ML-r2SCAN+rVV10 gives La3AlBr3 (lanthanum aluminum bromide) (I4132, #214) a shear modulus G of 19 GPa.

ML-r2SCAN+rVV10 gives BaLaAuS3 (Pbam) a shear modulus G of 26 GPa.

ML-DFT (r2SCAN) gives the Ba-Ga compound BaGa7 (P4/mmm, #123) a shear modulus G of 31 GPa.

ML-r2SCAN+rVV10 predicts that ScMo2O7F (P2/c) has a shear modulus G of 55 GPa.

ML-DFT (r2SCAN) predicts that BiH4C2BrN (P21/c, #14) has a shear modulus G of 6 GPa.

ML-r2SCAN+rVV10 predicts that K2SrMgCl6 (potassium strontium magnesium chloride) (P21/c, #14) has a shear modulus G of 13 GPa.

ML-r2SCAN+rVV10 predicts that NaSH·H2O (C2/m, #12) has a shear modulus G of 8 GPa.

ML-DFT (r2SCAN) predicts that KLaZrNiSbO8 (P-1, #2) has a shear modulus G of 66 GPa.